A fitted model's guesses (not simulated directly):

[ML-r2SCAN+rVV10 with HSE06 band edges] BaTe(100) (Fm-3m)/LiI(100) (Fm-3m) interface: VBO (BaTe relative to LiI) = 1.25 eV
[ML-r2SCAN+rVV10 with HSE06 band edges] CdCN2(01-12) (R-3m)/Cu3AsS4(110) (Pmn21) interface: VBO (CdCN2 relative to Cu3AsS4) = -0.59 eV